Estimates, from a fitted model

Columns: ML-estimated elastic constant C12 [GPa]; ML-estimated mean atomic volume [Å^3]; ML-estimated shear modulus [GPa]
SbSe is 26.2 27 18.5
FeCuCo is 130 11.7 60
BaTa [Im3̄m] is 19.6 35 13.9
Fe₀.₃₃Ni₀.₆₇ [Fm3̄m] is 145 11.4 78
K₂SeY₆ is 21.4 34 15.7
KTlCl₂ [Fm3̄m] is 8.8 31 8.1
GdTeF₉ is 13.2 15.2 15.1
GaC is 105 12.4 92